# Surrogate-model predictions

Calculations on the In₀.₅₆₂₅Al₀.₄₃₇₅As₀.₈₇₅P₀.₁₂₅/InP heterojunction, strained to InP (001) with ML-HSE06 + spin-orbit coupling (remark: this method failed a lab check) yield a conduction band offset of InP with respect to In₀.₅₆₂₅Al₀.₄₃₇₅As₀.₈₇₅P₀.₁₂₅ of -0.2 eV.